Estimated by a model fitted to DFT

* InP(110) [F4̄3m] with a RbErS₂(101̄4) [R3̄m] overlayer: surrogate r²SCAN+rVV10 work of separation 0.6 J/m²
* HfN(100) [Fm3̄m] with an InBi(001) [P4/nmm] overlayer: surrogate r²SCAN+rVV10 work of separation 1.1 J/m²
* Pmn21 Cu2CdGeS4(010) on Cmc21 K2Se3(110): surrogate r²SCAN+rVV10 work of separation 0.5 J/m²
* TiSi₂(010) [Cmcm] with a Fe₃Al₂Si₄(001) [Cmcm] overlayer: surrogate r²SCAN+rVV10 work of separation 3.7 J/m²
* Al(111) on Sc2O3(110) (bixbyite structure): surrogate r²SCAN+rVV10 (remark: this method failed a lab check: a work of adhesion's change between two substrates) work of separation 1.2 J/m²
* Tl(101̄1) [P6₃/mmc] with a TiSi₂(010) [Fddd] overlayer: surrogate r²SCAN+rVV10 work of separation 1.2 J/m²
* BeO₂H₂(101) [P2₁2₁2₁] with a Ru(0001) [P6₃/mmc] overlayer: surrogate r²SCAN+rVV10 (remark: this method failed a lab check: work of separation) work of separation 0.6 J/m²
* Fm-3m Ir(100) on Pbcn W2C(010): surrogate r²SCAN+rVV10 work of separation 6 J/m²
* SiO₂(001) [I4̄2d] with an ErSb(100) [Fm3̄m] overlayer: surrogate r²SCAN+rVV10 (remark: this method failed a lab check: work of separation) work of separation 1.5 J/m²
* Cs₂O(0001) [R3̄m] with a NiSb(101̄1) [P6₃/mmc] overlayer: surrogate r²SCAN+rVV10 (remark: this method failed a lab check: work of separation) work of separation 0.5 J/m²
* Pt(111) on a TiO₂(101) (rutile type) substrate: surrogate r²SCAN+rVV10 (remark: this method failed a lab check: a work of adhesion's change between two substrates) work of separation 1.1 J/m²
* TaAs(103) [I4₁md] with a Li(110) [Im3̄m] overlayer: surrogate r²SCAN+rVV10 work of separation 2 J/m²
* TiB₂(0001) [P6/mmm] with a La(0001) [P6₃/mmc] overlayer: surrogate r²SCAN+rVV10 work of separation 4.2 J/m²
* La(001) on an anti-CdI2-structured Ta₂C(011̄1) substrate: surrogate r²SCAN+rVV10 (remark: this method has passed no lab check, and failed one on pairs that react) work of separation 2.6 J/m²
* YGe₃(010) [Cmcm] with an Ir₂P(100) [Fm3̄m] overlayer: surrogate r²SCAN+rVV10 work of separation 5.1 J/m²
* P6/mmm YSi2(10-11) on Pnma IrSi(010): surrogate r²SCAN+rVV10 work of separation 2.9 J/m²
* I4/mmm TiH2(112) on Fm-3m NaCl(110): surrogate r²SCAN+rVV10 (remark: this method failed a lab check: work of separation) work of separation 0.7 J/m²
* BaTiO₃(010) [Amm2] with a Li₃Sb(110) [Fm3̄m] overlayer: surrogate r²SCAN+rVV10 work of separation 1 J/m²
* PdHg(110) [P4/mmm] with a NbTe₂(201̄) [C2/m] overlayer: surrogate r²SCAN+rVV10 work of separation 0.9 J/m²
* YSb(100) [Fm3̄m] with a TiAlN₂(001) [P4/mmm] [rock salt (100)] overlayer: surrogate r²SCAN+rVV10 work of separation 1.1 J/m²
* BAs(111)A [F4̄3m] with a Ti(101̄1) [P6₃/mmc] overlayer: surrogate r²SCAN+rVV10 (remark: this method failed a lab check: work of separation) work of separation 4 J/m²
* HoTe(100) [Fm3̄m] with a CuAl₂(110) [I4/mcm] overlayer: surrogate r²SCAN+rVV10 work of separation 1.4 J/m²
* Ag₂SeO₄(011) [Fddd] with a Ge(111) [Fd3̄m] overlayer: surrogate r²SCAN+rVV10 work of separation 1.1 J/m²
* Fm-3m CoSi2(110) on P-3m1 Ag2BaS2(0001): surrogate r²SCAN+rVV10 (remark: this method failed a lab check: work of separation) work of separation 1.2 J/m²
* CuI(111)A [F4̄3m] with a ZnGeO₃(0001) [R3̄] overlayer: surrogate r²SCAN+rVV10 work of separation 0.6 J/m²
* LaMg(110) [Pm3̄m] with a Ti₃Al(0001) [P6₃/mmc] overlayer: surrogate r²SCAN+rVV10 work of separation 2.5 J/m²
* BaNbO₃(100) [Pm3̄m] with a FeCo(110) [Pm3̄m] overlayer: surrogate r²SCAN+rVV10 work of separation 2.7 J/m²
* Mo(110) [Im3̄m] with a PrH₂(110) [Fm3̄m] overlayer: surrogate r²SCAN+rVV10 work of separation 2.5 J/m²
* RuAl(111) [Pm3̄m] with an ErSb(100) [Fm3̄m] overlayer: surrogate r²SCAN+rVV10 work of separation 2.9 J/m²
* AuSn(0001) [P6₃/mmc] with a TaC(100) [Fm3̄m] overlayer: surrogate r²SCAN+rVV10 work of separation 1.6 J/m²
* Al₂O₃(100) [C2/m] with a MgMoN₂(101̄2) [P6₃/mmc] overlayer: surrogate r²SCAN+rVV10 work of separation 0.9 J/m²
* WB₂(0001) [P6₃/mmc] with a Pt(111) [Fm3̄m] overlayer: surrogate r²SCAN+rVV10 work of separation 5.5 J/m²